Estimates, from a fitted model

For each compound: ML-estimated lattice constant [Å]; ML-estimated formation enthalpy [eV atom⁻¹]; ML-estimated melting point [K]
CaFe2As1.71P0.29 (I4/mmm, no. 139) | 3.871 -0.62 1500
FeMoN2 (P6_3/mmc, no. 194) | 2.794 -0.40 1800
Pm-3m LuAl0.15Ga2.85 | 4.832 -0.51 1200
Sr3LuBi3O9 (P6_3cm, no. 185) | 8.52 -2.4 1500
Pm-3m TbAl3Os | 6.38 -0.59 1900
R3 Mn2NbInO6 | 5.303 -2.3 1800
In2(HfN2)3 (R-3c, no. 167) | 4.094 -1.2 2100
F-43m LuMgFe4 | 7.22 -0.10 1500
I4/mmm La1.4Sr0.8Ba0.04Ca0.76Mn2O7 | 3.994 -2.9 2000
K11NaMn4Se16 (I-42m, no. 121) | 9.14 -1.0 860
P63/mmc HfCr0.72Al1.28 | 6.243 -0.35 1800
P-6 Zn3BAsO7 | 8.84 -1.9 1400
NdMn2.99Fe3.01Ge6 (P6/mmm, no. 191) | 5.822 -0.32 1400
Pm-3m LuSc | 3.440 -0.11 1700
KTa0.59Nb0.41O3 (Pm-3m, no. 221) | 4.079 -2.9 2000
Na4As2Cd (R-3m, no. 166) | 5.105 -0.48 1000
CeCo4Si12 (Im-3, no. 204) | 7.30 -0.44 1600
Zr6RuSe2 (P-62m, no. 189) | 7.45 -0.9 2100
Mo0.2Nb0.2Ta0.2Ti0.2W0.196Pt0.004Si2 (P6_222, no. 180) | 4.805 -0.46 2100
ZrTiSi (P4/nmm, no. 129) | 4.019 -0.8 2400
P-3m1 ZrSeO | 4.039 -2.7 2000
P6/mmm Na2KN | 4.986 0.16 680
CaMn4Cd3O12 (Im-3, no. 204) | 8.01 -1.9 1600
MgV2Ni2O8 (R-3, no. 148) | 7.53 -2.2 1500